Q: What does ML-r2SCAN meta-GGA give for In₄Ce₃YAs₈ (space group R3̄m, No. 166)?
A: The predicted energy band gap is 0.0 eV.

Q: What does ML-r²SCAN+rVV10 give for R3̄m RbSmS₂(112̄0) deposited on I4̄2m Cu₂HgSiTe₄(001) (remark: this method failed a lab check)?
A: The work of separation is 0.6 J/m2.

Task: estimate the ML model of the study of a defect (r²SCAN, against HSE06's band edges) result for an interstitial H atom in AgSbZnSnTe₄ (space group I4̄, No. 82) (remark: further charges may be stable).
Answer: ΔH_f of the defect at E_F = E_VBM + E_g/2 in its most favorable growth limit 1.4 eV

Q: What does ML-r²SCAN+rVV10 give for CsAgCu₂Se₂ (space group P3₁, No. 144)?
A: The effective mass of electrons is 0.4 m0.

Q: What does ML-r²SCAN+rVV10 give for amorphous Te₅₈Ge₃₂As₁₀ (remark: a learned potential made the glass)?
A: The formation energy is 0.1 eV per atom.

Q: What does ML-r²SCAN+rVV10 give for Mg₂BN₂Br (space group C2/c, No. 15)?
A: The E_form is -1.3 eV per atom.

Task: estimate the ML-HSE06 with spin–orbit coupling result for the Hg₀.₂₅Cd₀.₆₈₇₅Mg₀.₀₆₂₅Te/AlSb heterojunction, strained to CdTe (001) (remark: this method failed a lab check).
Answer: VBM of the first layer relative to the second layer -0.3 eV

Task: estimate the ML-r²SCAN with HSE06 band edges result for the Pd₂B/AlAs(001) metal-semiconductor junction (remark: this method failed a lab check).
Answer: Schottky barrier Φ_n 0.9 eV

Task: estimate the ML-r2SCAN meta-GGA result for the (0001) surface of GdZr2N3 (space group P-3m1).
Answer: work function 3.4 eV

Task: estimate the ML-r2SCAN meta-GGA result for Hg₇Be₈InS₁₆ (space group P1, No. 1).
Answer: r2SCAN-calculated ε_inf 7.3

Q: What does ML-r²SCAN+rVV10 with HSE06 band edges give for Fm-3m PbSe(100) on Cmcm CsCuO(100)?
A: The VBM of the film relative to the substrate is 0.3 eV.

Task: estimate the ML-DFT (PBEsol) result for SrTi3N4 (space group P63/mmc).
Answer: predicted energy band gap 0.0 eV

Q: What does ML-r2SCAN meta-GGA give for the (100) surface plane of CePdGe (space group Pnma, No. 62)?
A: The surface formation energy is 1.3 J/m2.

Q: What does ML-r2SCAN meta-GGA give for the (0001) surface plane of SrCu₂Al₃ (space group P6/mmm, No. 191)?
A: The meta-GGA (r2SCAN) adsorption energy for *C is 2.4 eV.

Q: What does ML-r2SCAN meta-GGA give for the (100) surface of Ca7SnMo8O32 (space group I-4)?
A: The surface formation energy is 0.5 J/m2.

Task: estimate the ML-r²SCAN with hybrid band edges result for the GaN/Hf₀.₈Ho₀.₂S₁.₉ interface (remark: a learned potential made the glass; this method failed a lab check; 4f levels left out).
Answer: electron injection barrier 1.0 eV

Q: What does ML-DFT (PBEsol) give for YSc2Si3Se3 (space group P21/c)?
A: The E_form is -1.2 eV per atom.

Q: What does an ML model of a dielectric-dependent hybrid with spin–orbit coupling give for β-AlIn0.5Ga0.5O3/β-Al1.5In0.5O3 on β-Ga2O3(010) (remark: this method failed a lab check)?
A: The VBM of the first layer relative to the second layer is 0.2 eV.

Q: What does ML-r²SCAN+rVV10 give for Nb₂RuONI₅ (space group P1̄, No. 2)?
A: The effective mass of electrons is 1.6 m0.

Q: What does ML-r²SCAN+rVV10 give for C15H13NO3 (space group P-1)?
A: The effective mass of electrons is 7 m0.

Task: estimate the ML-r2SCAN meta-GGA result for Te2InBSeS3 (space group P1).
Answer: hole eff. mass 1.0 m0

Q: What does ML-r²SCAN with HSE06 band edges give for Mg-site Fe in BaMgF₄ (space group Cmc2₁, No. 36) (in the growth that favours it most) (remark: further charges may be stable)?
A: The defect formation energy E^f for a mid-gap Fermi level is 0.0 eV.

Q: What does ML-r2SCAN meta-GGA give for the ZrO₂–crystalline CrMo interface (remark: a learned potential made the glass)?
A: The rigid work of separation is 2.9 J/m2.

Task: estimate the ML-r2SCAN meta-GGA result for Mn₂CoH₆ (space group Fm3̄m, No. 225).
Answer: predicted energy band gap 0.0 eV